compound; symmetry; case; method; remark; result
In0.125Ga0.875As0.4375P0.5625/Si heterojunction, (001) orientation, at the in-plane lattice constant of In0.4375Ga0.5625As; -; -; ML-HSE06 + spin-orbit coupling; this method failed a lab check; conduction band step from In0.125Ga0.875As0.4375P0.5625 to Si -0.65 eV
Ce1 O8 P2 Sn1; P-3m1, #164; -; ML-r²SCAN+U; -; electron band mass 23.7 m₀
Ca3SiN3H; Ccc2; -; ML-r²SCAN; -; electron band mass 1.16 m₀
a-Hf24In52S3Te21; -; -; ML-r²SCAN+rVV10; a learned potential made the glass; mass density (ρ) 8.25 g/cc
Ba5 Hf3 O12; P2/m, #10; V_O migration, ion charge: -2, path: the easiest; ML-HSE06 on a learned potential's paths; -; migration energy barrier 0.72 eV
(100) Ir5 Mg2 Mn1 Si2 surface; P4/mbm, #127; -; an ML model of the study of adsorption in HSE06+D4 (starting from r²SCAN+rVV10's structures); -; HSE06+D4 adsorption energy of sulfur -2.51 eV
LaZr3ScSe7O26; Cmcm; (100) surface; an ML model of the study of adsorption in HSE06 (starting from r²SCAN's structures); -; HSE06-calculated fluorine adsorption energy ΔE_F 1.56 eV
C14H15BrO; P2_1, #4; hydrogen vacancy, optimal growth conditions for forming the defect; ML-r²SCAN with HSE06 band edges; further charges may be stable; formation energy ΔE_f with the Fermi level at the center of the bandgap 1.73 eV